BaSnO3/SrHfO3 on a (001) CaZrO3 substrate by an ML model of a dielectric-dependent hybrid+SOC (remark: this method failed a lab check) -> electron barrier from the first layer into the second 3.07 eV
Ba7Ti2Nb4O21 (space group R-3m) by ML-r²SCAN (remark: without LO-TO splitting) -> highest zone-center phonon 841 cm-1